Surrogate-model predictions

crystal	method	remark	work of separation [J m⁻²]
RuAl (110) grown on TaMoN (001)	ML-estimated r2SCAN+rVV10	-	2.69
Pd (110) grown on Ti3AlC (111)	ML-estimated r2SCAN+rVV10	-	5.01
SnNb2O6 (100) grown on K2Se (111)	ML-estimated r2SCAN+rVV10	-	0.81
SrPd2 (110) grown on TlF (100)	ML-estimated r2SCAN+rVV10	this method failed a lab check: work of separation	0.97
NbSb2 (001) grown on Hf2Si (211)	ML-estimated r2SCAN+rVV10	-	3.17
ferroelectric orthorhombic ZrO2 (100) grown on Ba2ZnSb2 (010)	ML-estimated r2SCAN+rVV10	-	0.86
HfMo2 (110) grown on Bi4Se3 (0001)	ML-estimated r2SCAN+rVV10	-	3.06
HfW2 (110) grown on Pd4Se (100)	ML-estimated r2SCAN+rVV10	-	5.13